Nd6SiBi2 in Cm by ML-r2SCAN → reflectance trough wavelength 535 nm
HfInF5 in C2/c, no. 15 by ML-r2SCAN → energy offset between the first and second valence bands 0.685 eV